Properties predicted by machine learning for known or invented materials (not simulated directly).

| compound | space group | case | method | κ_L [W m-1 K-1] |
|---|---|---|---|---|
| CaMg2ZnF8 | Cmmm, No. 65 | at 300 K | ML-r2SCAN | 6 |
| Sn3W(AsO4)6 | R3, No. 146 | at 300 K | ML-r2SCAN | 1.3 |